Machine-learning estimates, not calculations

ML-estimated r²SCAN+rVV10 run on cubic ZrRu(110)/face-centered cubic platinum(111) junction finished: work of separation per unit area = 4.97 J m-2
ML-estimated r²SCAN+rVV10 run on 3C-Ag(110)/cubic rubidium chloride (110) junction (remark: this method failed a lab check: work of separation) finished: work of separation per unit area = 0.39 J m-2